Estimates for ideal, clean interfaces

At the ML-estimated r2SCAN+rVV10 level, tetragonal Nb5Se4(110) covered by orthorhombic Ti2Se(100) shows a work per unit area to separate the interface into two free surfaces of 2.26 J m-2.

According to ML-estimated r2SCAN+rVV10, Pm-3n V3Sb(111) on Pm-3m YAg(111) has a work per unit area to separate the interface into two free surfaces of 2.66 J m-2.

According to ML-estimated r2SCAN+rVV10, Fm-3m Cu(111) on P-6m2 ZrTe(10-11) has a work per unit area to separate the interface into two free surfaces of 2.47 J m-2.

According to ML-estimated r2SCAN+rVV10, the B-terminated ScB2(11−21)/Ce(111) interface (remark: this method has passed no lab check, and failed one on pairs that react) has a reversible work per unit area to separate the interface into two free surfaces of 4.02 J m-2.

At the ML-estimated r2SCAN+rVV10 level, cubic RbF(100) covered by cubic AlP(110) shows a work per unit area to separate the interface into two free surfaces of 0.27 J m-2.

According to ML-estimated r2SCAN+rVV10, P63/mmc Cd(0001) on F-43m ZnS(111)A (remark: this method failed a lab check: work of separation) has a work per unit area to separate the interface into two free surfaces of 0.68 J m-2.

At the ML-estimated r2SCAN+rVV10 level, I4/mmm Na2HgO2(001) on P21/c ZrO2(11-1) shows a work per unit area to separate the interface into two free surfaces of 0.7 J m-2.

According to ML-estimated r2SCAN+rVV10, cubic Pt(100) covered by cubic ThRh3(111) has a work per unit area to separate the interface into two free surfaces of 4.23 J m-2.

According to ML-estimated r2SCAN+rVV10, hexagonal KSnAs(10-10) covered by tetragonal NbP(001) (remark: this method failed a lab check: work of separation) has a work per unit area to separate the interface into two free surfaces of 2.08 J m-2.

At the ML-estimated r2SCAN+rVV10 level, tetragonal Co2B(101) covered by cubic CuS2(110) shows a work per unit area to separate the interface into two free surfaces of 2.53 J m-2.

At the ML-estimated r2SCAN+rVV10 level, monoclinic AlNbO4(001) covered by hexagonal Ti3SiC2(0001) (remark: this method failed a lab check: work of separation) shows a work per unit area to separate the interface into two free surfaces of 2.36 J m-2.

At the ML-estimated r2SCAN+rVV10 level, monoclinic HfS3(001) covered by cubic In2O3(110) shows a work per unit area to separate the interface into two free surfaces of 0.48 J m-2.

At the ML-estimated r2SCAN+rVV10 level, P6222 NbGe2(0001) on P-3m1 Ni2In3(0001) shows a work per unit area to separate the interface into two free surfaces of 2.01 J m-2.

At the ML-estimated r2SCAN+rVV10 level, tetragonal ZnF2(100) covered by orthorhombic Ag3Sn(001) (remark: this method failed a lab check: work of separation) shows a work per unit area to separate the interface into two free surfaces of 0.51 J m-2.

According to ML-estimated r2SCAN+rVV10, trigonal SrMg2Sb2(0001) covered by cubic Na(110) (remark: this method failed a lab check: work of separation) has a work per unit area to separate the interface into two free surfaces of 0.46 J m-2.

According to ML-estimated r2SCAN+rVV10, tetragonal BaTiO3(100) covered by tetragonal Ni2B(101) (remark: this method failed a lab check: work of separation) has a work per unit area to separate the interface into two free surfaces of 1.84 J m-2.

According to ML-estimated r2SCAN+rVV10, cubic CaF2(110) covered by cubic LaMg(100) (remark: this method failed a lab check: work of separation) has a work per unit area to separate the interface into two free surfaces of 0.64 J m-2.

At the ML-estimated r2SCAN+rVV10 level, Hf(0001) on Na2O(111) (antifluorite structure) (remark: this method failed a lab check: a work of adhesion's change between two substrates) shows a reversible work per unit area to separate the interface into two free surfaces of 0.62 J m-2.

At the ML-estimated r2SCAN+rVV10 level, Fm-3m Al(110) on Pnma NiSi(001) shows a work per unit area to separate the interface into two free surfaces of 2.44 J m-2.

According to ML-estimated r2SCAN+rVV10, tetragonal SrNb4O6(001) covered by tetragonal WB(001) has a work per unit area to separate the interface into two free surfaces of 1.53 J m-2.

According to ML-estimated r2SCAN+rVV10, rhombohedral CaCN2(01-12) covered by tetragonal MnIr(110) (remark: this method failed a lab check: work of separation) has a work per unit area to separate the interface into two free surfaces of 1.06 J m-2.

At the ML-estimated r2SCAN+rVV10 level, hexagonal NdGa2(10-11) covered by cubic Ir(111) shows a work per unit area to separate the interface into two free surfaces of 3.93 J m-2.

At the ML-estimated r2SCAN+rVV10 level, hexagonal CdSe(10-10) covered by hexagonal ZrTe(10-11) (remark: this method failed a lab check: work of separation) shows a work per unit area to separate the interface into two free surfaces of 1.41 J m-2.

According to ML-estimated r2SCAN+rVV10, I4/mcm Ni2B(110) on R-3m KHoS2(10-11) (remark: this method failed a lab check: work of separation) has a work per unit area to separate the interface into two free surfaces of 1.31 J m-2.

According to ML-estimated r2SCAN+rVV10, cubic Si(100) covered by tetragonal Ta2Se(001) (remark: this method failed a lab check: work of separation) has a work per unit area to separate the interface into two free surfaces of 0.61 J m-2.

At the ML-estimated r2SCAN+rVV10 level, tetragonal SrZnF4(112) covered by cubic Na2O(111) shows a work per unit area to separate the interface into two free surfaces of 0.63 J m-2.

According to ML-estimated r2SCAN+rVV10, tetragonal AgInSe2(101) covered by orthorhombic TiGe2(111) (remark: this method failed a lab check: work of separation) has a work per unit area to separate the interface into two free surfaces of 0.73 J m-2.

According to ML-estimated r2SCAN+rVV10, cubic HoHg(100) covered by cubic HoTl(110) has a work per unit area to separate the interface into two free surfaces of 2.21 J m-2.

At the ML-estimated r2SCAN+rVV10 level, trigonal SiO2(10-10) covered by orthorhombic Ta3N5(001) shows a work per unit area to separate the interface into two free surfaces of 2.93 J m-2.

According to ML-estimated r2SCAN+rVV10, cubic YMg(100) covered by cubic YB12(100) has a work per unit area to separate the interface into two free surfaces of 3.73 J m-2.

At the ML-estimated r2SCAN+rVV10 level, orthorhombic ZrGe(001) covered by orthorhombic Zr2Se(110) shows a work per unit area to separate the interface into two free surfaces of 2.46 J m-2.

According to ML-estimated r2SCAN+rVV10, tetragonal AcOCl(001) covered by cubic CsPbBr3(110) has a work per unit area to separate the interface into two free surfaces of 0.32 J m-2.